{"compound": "amorphous Ge54S46", "method": "ML-r2SCAN meta-GGA", "remark": "a learned potential made the glass", "ε(0)": 19.3}
{"compound": "amorphous Si0.84Y0.16O1.47N0.3", "method": "ML-r2SCAN meta-GGA", "remark": "a learned potential made the glass", "ε(0)": 6.61}
{"compound": "amorphous S41Sb26Ba23Se10", "method": "ML-r2SCAN meta-GGA", "remark": "a learned potential made the glass", "ε(0)": 19.3}
{"compound": "amorphous Si56Mg34B10 oxide", "method": "ML-r2SCAN meta-GGA", "remark": "a learned potential made the glass", "ε(0)": 5.77}
{"compound": "amorphous Si26Ge10Se44Te20", "method": "ML-r2SCAN meta-GGA", "remark": "a learned potential made the glass", "ε(0)": 8.2}
{"compound": "amorphous Au90Na10 oxide", "method": "ML-r2SCAN meta-GGA", "remark": "a learned potential made the glass", "ε(0)": 13.7}
{"compound": "amorphous ZrO2-Al2O3 (molar ratio 76.5:23.5)", "method": "ML-r2SCAN meta-GGA", "remark": "a learned potential made the glass", "ε(0)": 18.2}
{"compound": "amorphous Si54N37C9 at 2.756 g/cm³", "method": "ML-r2SCAN meta-GGA", "remark": "a learned potential made the glass", "ε(0)": 11.5}